Surrogate-model predictions

Task: estimate the estimated r2SCAN result for the 0 state of diffusing As interstitials in GaP (F-43m) (zinc-blende).
Answer: rate-limiting migration barrier 0.54 eV

Q: What does estimated r2SCAN give for S atom at an interstitial site in the +2 charge state in rhombohedral LiTaO3?
A: The rate-limiting migration barrier is 1.13 eV.

Q: What does ML-HSE06 give for Al on C's site next to interstitial Mn in diamond (C)?
A: The binding energy (positive if they attract) (Al_C(-1) + Mn_i(+2) → Al_C–Mn_i(+1)) is 3.21 eV.

Task: estimate the estimated HSE06 result for the Ta_Ga-V_Ga pair in zinc-blende GaAs.
Answer: neutral complex dissociation energy 2.21 eV

Task: estimate the surrogate HSE06 result for the V_O-Na_i complex in monoclinic HfO2.
Answer: binding energy evaluated at the host's own trapped hole's level -0.13 eV

Task: estimate the ML-predicted HSE06 result for sodium on the indium site paired with a Be_i interstitial in c-In2O3.
Answer: binding energy (positive if they attract) (Fermi level at mid-gap) 2.52 eV

Q: What does ML-predicted r2SCAN give for the 0 state of the Cu interstitial in cubic BN?
A: The energy barrier for diffusion (excluding formation) is 0.59 eV.

Q: What does ML-r2SCAN give for Hf migration by the vacancy mechanism in Y2O3 (Ia-3) (bixbyite, on Y's site, paired with a vacancy of Y, charge -2)?
A: The kinetic barrier to long-range diffusion is 3.19 eV.

Task: estimate the ML-HSE06 result for the La_Si-Cr_i complex in beta-Si3N4.
Answer: binding energy (positive if they attract) (Fermi level at mid-gap) 1.19 eV

Task: estimate the ML-predicted HSE06 result for a Cd_Al substitution paired with lithium at an aluminum site in wurtzite AlN (P63mc).
Answer: binding energy evaluated at mid-gap -1.06 eV

Task: estimate the ML-HSE06 result for substitutional Se on the C sublattice beside Bi substituting for Si in 4H-SiC.
Answer: binding energy (positive if they attract) (between neutral defects) 1.48 eV

Task: estimate the surrogate HSE06 result for the W_Zr-Cl_i complex in monoclinic ZrO2 (remark: shallow levels aren't counted).
Answer: +4/+3 charge-state transition energy above the VBM 0.09 eV

Task: estimate the ML-estimated HSE06 result for Re at a site normally held by Mo directly beside the F_S substitutional defect in 2H-MoS2 (P63/mmc).
Answer: binding energy for all-neutral constituents 0.39 eV

Q: What does surrogate HSE06 give for the nearest-neighbour configuration of the Ta-on-Al substitution and N substituting for O in corundum (Al2O3)?
A: The binding energy (positive if they attract) (Fermi level at the valence band's top) is -2.17 eV.

Task: estimate the ML-HSE06 result for the Re_W-N_i pair in 2H-WS2 (P63/mmc).
Answer: reaction energy gain for Re_W(+1) + N_i(-1) → Re_W–N_i(0) 0.97 eV

Task: estimate the surrogate HSE06 result for Fe on the Ga sublattice with substitutional F on the O site as its nearest neighbour in InGaZnO4 (P2/m) (an ordered alloy).
Answer: complex binding energy for total charge +1 0.05 eV